formula, symmetry, case, theory, remark, result
orthorhombic BaOsIrB2, Fdd2, -, "ML-r²SCAN, quasi-harmonic to first order", -, direction-averaged linear expansion coefficient α_L(300 K) computed with the r2SCAN functional 6.5 ×10⁻⁶ K⁻¹
orthorhombic Ga10Sn4Ge3O25, Pnnm, -, ML-DD-r²SCANH, -, predicted band gap 4.61 eV
CaMoO4(112) covered by TiAl(101), -, -, ML-r²SCAN+rVV10 with HSE06 band edges, -, Schottky barrier height for electrons 0.51 eV
Mo2N(101) covered by Ni(111), -, -, ML-r²SCAN+rVV10, this method failed a lab check, reversible work per unit area to separate the interface into two free surfaces 3.74 J/m²
amorphous In0.7Ga0.3O0.91N0.39 on GaN, -, -, ML-r²SCAN with hybrid band edges, a learned potential made the glass; this method failed a lab check, barrier height for electrons going from GaN to In0.7Ga0.3O0.91N0.39 -1.30 eV
monoclinic Ca2B2PN5, P21, -, ML-TASK, -, predicted band gap 3.94 eV
hexagonal Sc, P63/mmc, dilute limit of S doping, ML-r²SCAN, -, solution enthalpy referenced to the pure solute element -2.28 eV
TiC(100)/NaN3(01-12), -, -, ML-r²SCAN+rVV10 with HSE06 band edges, this method failed a lab check, Schottky barrier height for electrons 2.80 eV